These calculated values have been blurred a little, so none is exact

La_Hf–Sc_Hf in o-HfO2 (space group No. 29) was studied in approximate HSE06, where its binding energy (positive if they attract) (Fermi level at mid-gap) equals -0.08 eV.
F_O–V_Al in theta-Al2O3 (space group No. 12) was studied in approximate HSE06, where its binding energy (positive if they attract) (between neutral defects) equals 6.62 eV.
Ge_Ga–F_i in wurtzite GaN was studied in approximate HSE06 (remark: F_i can rearrange into a lower defect), where its binding energy (positive if they attract) (Fermi level at the conduction band's bottom) equals 0.37 eV.
As_Si–Mg_Si in 4H-SiC was studied in approximate HSE06, where its binding energy (positive if they attract) (between neutral defects) equals 2.74 eV.
C_N–V_Al in wurtzite AlN (space group No. 186) was studied in approximate HSE06 (remark: C_N–v_Al can rearrange into a lower defect; v_Al can rearrange into a lower defect), where its binding energy (positive if they attract) (C_N(-1) + v_Al(-1) → C_N–v_Al(-2)) equals 0.81 eV.